# Estimates from a network trained on simulations for possibly hypothetical materials

At the ML-r²SCAN and HSE06 level, LaCu2(SO4)4 (C2/m) shows a total integrated IR intensity of 18564 km/mol.
According to ML-DFT-r2SCAN, orthorhombic Y₂W₃O₁₂ (yttrium tungstate) (Pmc2₁) has a total integrated IR intensity of 14277 km/mol.
At the ML-DFT-r2SCAN level, trigonal SrBaSb₂P₂O₁₂ (P312) shows a total integrated IR intensity of 11707 km/mol.
According to ML-r²SCAN+U and HSE06, ScCoO3 (P-1) has a total integrated IR intensity of 4737 km/mol.
According to ML-DFT-r2SCAN, tetragonal WRaO₄ (I4₁/a) has a total integrated IR intensity of 3133 km/mol.
At the ML-r²SCAN+U and HSE06 level, tetragonal CrYSrO₄ (I4mm) shows a total integrated IR intensity of 6481 km/mol.
According to ML-r²SCAN+U and HSE06, Ca6V2Zn3F22 (I4/mmm) has a total integrated IR intensity of 8736 km/mol.
According to ML-DFT-r2SCAN, triclinic Sr₂GeO₃ (P1) has a total integrated IR intensity of 3493 km/mol.
At the ML-r²SCAN+rVV10 and r²SCAN level, trigonal CaBa₂S₃ (P3̄m1) shows a total integrated IR intensity of 2459 km/mol.
At the ML-DFT-r2SCAN level, monoclinic BaMgGePtO₆ (C2/c) shows a total integrated IR intensity of 6051 km/mol.
At the ML-DFT-r2SCAN level, Ca2HfTiSi2O10 (P-1) shows a total integrated IR intensity of 17961 km/mol.
According to ML-r²SCAN+rVV10 and r²SCAN, triclinic BiAlMgAc₄S₁₀ (P1̄) has a total integrated IR intensity of 8767 km/mol.
At the ML-DFT-r2SCAN level, KSnP (P63mc) shows a total integrated IR intensity of 682 km/mol.
At the ML-r²SCAN+U and HSE06 level, monoclinic CaAlSbWAuO₇ (P2₁) shows a total integrated IR intensity of 11051 km/mol.
At the ML-PBEsol+U level, tetragonal Cu₂NdLiO₄ (P4/mmm) shows a total integrated IR intensity of 5373 km/mol.
At the ML-r²SCAN+rVV10 and r²SCAN level, monoclinic C₁₆H₁₃BN₂ (P2₁) shows a total integrated IR intensity of 2827 km/mol.
According to ML-DFT-r2SCAN, rhombohedral EuAlB₂O₆ (R3̄) has a total integrated IR intensity of 9887 km/mol.
According to ML-r²SCAN+rVV10 and r²SCAN, rhombohedral Zn₂P₂Se₆ (zinc phosphorus triselenide) (R3̄) has a total integrated IR intensity of 2000 km/mol.
According to ML-r²SCAN+U and HSE06, orthorhombic Fe₂Sc₃Sr₂Se₃O₁₅ (Cmm2) has a total integrated IR intensity of 21092 km/mol.
According to ML-DFT-r2SCAN, monoclinic AlMg₃₀SrO₃₂ (C2/m) has a total integrated IR intensity of 32365 km/mol.
At the ML-DFT-r2SCAN level, trigonal Nb₂BaGeO₈ (P3̄) shows a total integrated IR intensity of 10957 km/mol.
At the ML-r²SCAN+U+rVV10 and HSE06 level, In2Cr3Cl8 (P-1) shows a total integrated IR intensity of 1949 km/mol.
At the ML-DFT-r2SCAN level, tetragonal WCa₃N₄ (I4̄) shows a total integrated IR intensity of 7880 km/mol.
At the ML-r²SCAN+rVV10 and r²SCAN level, AgMg2GaTe4 (I-42m) shows a total integrated IR intensity of 1511 km/mol.
At the ML-DFT-r2SCAN level, TiSe3O8 (Ia-3) shows a total integrated IR intensity of 17608 km/mol.
At the ML-r²SCAN+rVV10 and r²SCAN level, tetragonal AlGaAg₂Te₄ (P4/mbm) shows a total integrated IR intensity of 1412 km/mol.
According to ML-r²SCAN+U and HSE06, MnGe(SO4)3 (R3c) has a total integrated IR intensity of 12326 km/mol.
At the ML-r²SCAN and HSE06 level, La2MgRuO6 (P21/c) shows a total integrated IR intensity of 9509 km/mol.
According to ML-r²SCAN+rVV10 and r²SCAN, Sr3TiZn6CuSe11 (I-42m) has a total integrated IR intensity of 3604 km/mol.
According to ML-DFT-r2SCAN, monoclinic Nb₂Cd₄O₉ (P2₁) has a total integrated IR intensity of 16026 km/mol.
At the ML-r²SCAN+rVV10 and r²SCAN level, rhombohedral Al₇I₁₀ (R32) shows a total integrated IR intensity of 2706 km/mol.
At the ML-DFT-r2SCAN level, monoclinic thulium niobate shows a total integrated IR intensity of 6267 km/mol.